Q: What does ML-r2SCAN+rVV10 give for amorphous Bi59Si22Ti19 oxide (remark: a learned potential made the glass)?
A: The formation energy per atom is -2.16 eV atom⁻¹.

Q: What does ML-r2SCAN give for V_Rh^× in tetragonal Rh4ZnIn3 (space group P4/mmm) (Rh-rich growth conditions)?
A: The energy of formation is 1.00 eV.

Q: What does ML-r2SCAN+rVV10 give for the interface between La(111) and CaCO3(10−14) (remark: this method failed a lab check)?
A: The work of separation is 0.92 J/m^2.

Q: What does ML-r2SCAN+rVV10 give for amorphous (SiO2)0.79(ZnO)0.21 (remark: a learned potential made the glass)?
A: The E-modulus is 61 GPa.

Task: estimate the ML-r2SCAN result for tetragonal Ca2SrPt4Sn3 (space group P-4m2).
Answer: ωp 3.77 eV

Task: estimate the ML-HSE06+SOC result for the Hg0.0625Mg0.9375S0.6875Se0.3125/InxAl1−xP (x = 0.6875) interface grown on GaAs(001) (remark: this method failed a lab check).
Answer: ΔEv (Hg0.0625Mg0.9375S0.6875Se0.3125 relative to In0.6875Al0.3125P) -1.34 eV

Q: What does ML-r2SCAN give for LiCaInH6 (space group P-31c)?
A: The hole effective mass is 0.85 m₀.

Task: estimate the ML-r2SCAN with HSE06 band edges result for a film of YNi3 on GaN(10-10) (remark: this method failed a lab check).
Answer: barrier height ΦBn 1.18 eV

Task: estimate the ML-r2SCAN result for amorphous Zr61Ti10Si15N14 (at.%) (remark: a learned potential made the glass).
Answer: formation energy per atom -0.70 eV atom⁻¹

Q: What does ML-r2SCAN+rVV10 give for SrMg2As2(0001)/SiS2(100) (remark: this method failed a lab check)?
A: The work of separation is 0.24 J/m^2.

Task: estimate the ML-r2SCAN+rVV10 result for Nb3Te(110)/Cu2SiS3(010) (remark: this method failed a lab check).
Answer: work of separation 3.30 J/m^2

Task: estimate the ML-r2SCAN+rVV10 with HSE06 band edges result for GaSb(100) with an Ir(111) overlayer (remark: this method failed a lab check).
Answer: barrier height ΦBn 0.62 eV

Q: What does ML-r2SCAN with HSE06 band edges give for Ce_Ba in rhombohedral BaSiO3 (space group R-3m) (defect formation energy minimized over growth conditions) (remark: further charges may be stable)?
A: The midgap formation energy is -0.53 eV.

Q: What does ML-r2SCAN+rVV10 give for the interface between Cu(001) and ZrSi2(001) (remark: this method failed a lab check)?
A: The work of separation is 3.03 J/m^2.

Q: What does ML-r2SCAN give for orthorhombic CaPtAl (space group Pnma)?
A: The modulus of rigidity is 34.1 GPa.

Task: estimate the ML-r2SCAN+rVV10 with HSE06 band edges result for O_i in rhombohedral Ba24Sr7CaO32 (space group R3m) (remark: further charges may be stable).
Answer: donor level (0/+) above Ev 0.23 eV

Task: estimate the ML-DD-RSH-CAM result for V_As in monoclinic Cd2Si2AsN3 (space group C2) (remark: further charges may be stable).
Answer: acceptor ionization energy (-/0) 1.90 eV

Task: estimate the ML-RPBE result for the (001) surface of ZrMn2S4 (space group C2/m).
Answer: RPBE-calculated hydrogen adsorption energy ΔE_H* 0.69 eV

Task: estimate the ML-r2SCAN+rVV10 result for triclinic ZnInGaSnAs2P2 (space group P1).
Answer: modulus of rigidity 39.5 GPa

Task: estimate the ML-r2SCAN+rVV10 result for δ-NbN(100)/BaSnO3(110), lattice match 2 (remark: this method failed a lab check).
Answer: work of separation 2.21 J/m^2

Q: What does ML-HSE06 give for the (13-3) surface of Cu2SiTe3 (space group Cc) (from the bulk band edges)?
A: The VBM depth below vacuum is 4.95 eV.

Task: estimate the ML-r2SCAN+rVV10 result for the (10-1) surface of Zr6VCl11 (space group P-1).
Answer: surface energy σ 0.23 J/m^2

Q: What does ML-r2SCAN+rVV10 give for RuAl2(101)/cubic HfO2(111) (remark: this method failed a lab check)?
A: The work of separation is 1.32 J/m^2.

Q: What does ML-HSE06 give for Sc on Hf's site in HfSe2 (space group P-3m1) (remark: further charges may be stable)?
A: The acceptor ionization energy (-/0) is 0.00 eV.